1. RaCo2(PO4)2 in P-3: ML-r2SCAN K_0 64 GPa